ML-r²SCAN+rVV10 with HSE06 band edges gives PdSi(011)/SrF2(111) (remark: this method failed a lab check) an electron barrier of 2.87 eV.
ML-r²SCAN+rVV10 with HSE06 band edges predicts that Ti(10-11)/Li3N(10-10) (remark: this method failed a lab check) has an electron barrier of -0.04 eV.
ML-r²SCAN+rVV10 with HSE06 band edges predicts that Cu(111)/Cs2ZrCl6(110) (remark: this method failed a lab check) has an electron barrier of 0.86 eV.
ML-r²SCAN+rVV10 with HSE06 band edges gives Na(110)/FeSi2(110) (remark: this method failed a lab check) an electron barrier of 1.24 eV.
ML-r²SCAN+rVV10 with HSE06 band edges predicts that Cu3Al(001)/rhombohedral Ga2O3(0001) (remark: this method failed a lab check) has an electron barrier of 0.86 eV.
ML-r²SCAN+rVV10 with HSE06 band edges predicts that Y2C(0001)/6H SiC(10-10) (remark: this method failed a lab check) has an electron barrier of 1.72 eV.
ML-r²SCAN+rVV10 with HSE06 band edges predicts that In(101)/tetragonal Nd2O2Se(101) (remark: this method failed a lab check; 4f levels left out) has an electron barrier of 1.38 eV.
ML-r²SCAN+rVV10 with HSE06 band edges predicts that ThN(111)/MgS(100) (remark: this method failed a lab check) has an electron barrier of 0.40 eV.
ML-r²SCAN+rVV10 with HSE06 band edges predicts that TiAl(001)/Sc2S3(111) (remark: this method failed a lab check) has an electron barrier of 0.13 eV.
ML-r²SCAN+rVV10 with HSE06 band edges gives NbIr3(110)/KCl(100) (remark: this method failed a lab check) an electron barrier of 1.84 eV.
ML-r²SCAN+rVV10 with HSE06 band edges gives Ti5Al2C3(0001)/CaSO4(010) (remark: this method failed a lab check) an electron barrier of 2.26 eV.
ML-r²SCAN+rVV10 with HSE06 band edges gives ThNi2(10-10)/MgSb2O6(101) (remark: this method failed a lab check) an electron barrier of -0.27 eV.
ML-r²SCAN+rVV10 with HSE06 band edges gives Fm-3m Ir(100) on Fddd RuAl2(101) (remark: this method failed a lab check) an electron barrier of 0.90 eV.
ML-r²SCAN+rVV10 with HSE06 band edges predicts that SrGa4(101)/LaYO3(100) (remark: this method failed a lab check) has an electron barrier of 2.52 eV.
ML-r²SCAN+rVV10 with HSE06 band edges gives P63/mmc Mg(0001) on C2/m BaBiO3(20-1) (remark: this method failed a lab check) an electron barrier of -0.36 eV.
ML-r²SCAN+rVV10 with HSE06 band edges predicts that SrTl(100)/ZnTe(100) (remark: this method failed a lab check) has an electron barrier of 0.88 eV.